Estimates for ideal, clean interfaces

When R-3m Ca2PI(10-14) on I4/mmm Ca4P2O(001) is calculated with estimated r2SCAN+rVV10, the work of separation (WoS) is 1.16 J/m².

When cobalt disilicide (111) on top of erbium(0001) is calculated with estimated r2SCAN+rVV10, the work of separation (WoS) is 4.19 J/m².

We ran estimated r2SCAN+rVV10 on Fm-3m Cs2PtCl6(111) on R-3 ScCl3(0001) and found that its work of separation (WoS) is 0.17 J/m².

When P4/mmm NbIr(101) on Fmmm Rb2P3(001) is calculated with estimated r2SCAN+rVV10 (remark: this method failed a lab check: work of separation), the work of separation (WoS) is 0.52 J/m².

When molybdenum disilicide (001) on top of trinickel phosphide (110) is calculated with estimated r2SCAN+rVV10, the work of separation (WoS) is 3.14 J/m².

When a film of chromium(110) on lead fluoride (111) is calculated with estimated r2SCAN+rVV10 (remark: this method failed a lab check: a work of adhesion's change between two substrates), the interfacial cleavage energy is 1.3 J/m².

We ran estimated r2SCAN+rVV10 on hafnium dihydride (112) on top of TiW(100) [bcc (100)] and found that its work of separation (WoS) is 3.72 J/m².

When a film of strontium(111) on strontium fluoride (110) is calculated with estimated r2SCAN+rVV10 (remark: this method failed a lab check: a work of adhesion's change between two substrates), the interfacial cleavage energy is 0.52 J/m².